Machine-learning estimates, not calculations

[ML-predicted HSE06] baddeleyite-type HfO2, Si atom occupying a Hf lattice site paired with a Cu atom occupying a Hf lattice site (remark: shallow levels aren't counted): transition level ε(2-/3-) measured from the VBM = 3.12 eV
[ML-HSE06] beta-Ga2O3, Cl interstitial paired with an As atom occupying an O lattice site: binding energy of the complex (isolated defects minus complex) for Fermi energy at mid-gap = 0.51 eV
[ML-predicted HSE06] rutile SnO2 [P42/mnm], As on Sn's site next to Nb on Sn's site: binding energy of the complex (isolated defects minus complex) for As_Sn• + Nb_Sn• -> (As_Sn–Nb_Sn)•• = -0.18 eV
[surrogate HSE06] ZnO, Mg atom occupying a Zn lattice site paired with a Fe atom occupying a Zn lattice site (remark: shallow levels aren't counted): transition level ε(2+/+) measured from the VBM = 0.04 eV
[ML-predicted HSE06] zinc-blende BN, Si atom occupying a N lattice site paired with a C atom occupying a B lattice site: binding energy of the complex (isolated defects minus complex) for Fermi energy at the valence band edge = -0.07 eV
[ML-predicted HSE06] ceria (CeO2) [Fm-3m], Ba on Ce's site next to Fe on Ce's site: binding energy of the complex (isolated defects minus complex) for neutral pair from neutral constituents = 1.08 eV
[estimated HSE06] α-quartz SiO2 [P3_221], K atom occupying a Si lattice site paired with a Br atom occupying an O lattice site (remark: shallow levels aren't counted): transition level ε(2+/+) measured from the VBM = 0.57 eV
[ML-estimated HSE06] HfSiO4 [I41/amd], P on O's site next to W on Si's site (remark: shallow levels aren't counted): transition level ε(2-/3-) measured from the VBM = 6.71 eV
[ML-predicted HSE06] wurtzite AlN [P63mc], Re on Al's site next to S on N's site: binding energy of the complex (isolated defects minus complex) for Re_Al••• + S_N• -> (Re_Al–S_N)•••• = -1.79 eV
[surrogate r2SCAN] W [Im-3m], Na migration by the vacancy mechanism, bcc, on W's site, paired with a vacancy of W: migration barrier = 1.98 eV
[ML-estimated HSE06] GaAs, Ga interstitial paired with a Zn atom occupying a Ga lattice site: binding energy of the complex (isolated defects minus complex) for Fermi energy at the valence band edge = 1.44 eV
[ML-estimated HSE06] zinc-blende SiGe [F-43m], Sn on Ge's site next to a vacancy of Ge, an ordered alloy: binding energy of the complex (isolated defects minus complex) for Sn_Ge× + V_Ge× -> (Sn_Ge–V_Ge)× = 0.46 eV
[ML-predicted HSE06] tetragonal SrTiO3, Li atom occupying a Sr lattice site paired with a F atom occupying an O lattice site: binding energy of the complex (isolated defects minus complex) for F_O• + Li_Sr× -> (F_O–Li_Sr)• = 0.02 eV
[estimated HSE06] GaN, P atom occupying a N lattice site paired with an As atom occupying a Ga lattice site: binding energy of the complex (isolated defects minus complex) for neutral pair from neutral constituents = 0.76 eV
[estimated HSE06] rhombohedral LaAlO3, N atom occupying an O lattice site paired with a Mo atom occupying an Al lattice site: binding energy of the complex (isolated defects minus complex) for Mo_Al••• + N_O′ -> (Mo_Al–N_O)•• = 1.51 eV
[estimated HSE06] MgO, Nb atom occupying a Mg lattice site paired with a C atom occupying a Mg lattice site: binding energy of the complex (isolated defects minus complex) for Fermi energy at the conduction band edge = 2.72 eV
[ML-predicted HSE06] rutile TiO2 [P4_2/mnm], Ge atom occupying a Ti lattice site paired with a F atom occupying an O lattice site: binding energy of the complex (isolated defects minus complex) for F_O× + Ge_Ti× -> (F_O–Ge_Ti)× = -0.01 eV
[ML-HSE06] β-Si3N4, Si interstitial paired with an O atom occupying a N lattice site (remark: shallow levels aren't counted): transition level ε(+/-) measured down from the CBM = 2.55 eV
[ML-HSE06] α-Al2O3 [R-3c], Sc atom occupying an Al lattice site paired with a S atom occupying an O lattice site: binding energy of the complex (isolated defects minus complex) for S_O× + Sc_Al× -> (S_O–Sc_Al)× = 0.14 eV
[ML-predicted r2SCAN] Y3Al5O12 [Ia-3d], Sb migration by the interstitial mechanism, garnet, charge +1: migration barrier = 0.8 eV
[ML-estimated HSE06] monoclinic ZrO2, Be interstitial paired with a B atom occupying a Zr lattice site: binding energy of the complex (isolated defects minus complex) for B_Zr× + Be_i•• -> (B_Zr–Be_i)•• = 1.39 eV
[surrogate HSE06] CaF2 [Fm-3m], Zr atom occupying a Ca lattice site paired with a Ga atom occupying a Ca lattice site: binding energy of the complex (isolated defects minus complex) for Ga_Ca′ + Zr_Ca• -> (Ga_Ca–Zr_Ca)× = 1.16 eV
[estimated r2SCAN] Ge [Fd-3m], Se migration by the vacancy mechanism, diamond-cubic, on Ge's site, paired with a vacancy of Ge, charge +1: migration barrier = 1.39 eV
[surrogate r2SCAN] α-quartz GeO2 [P3_121], migration of the W interstitial, q = 0: migration barrier = 1.65 eV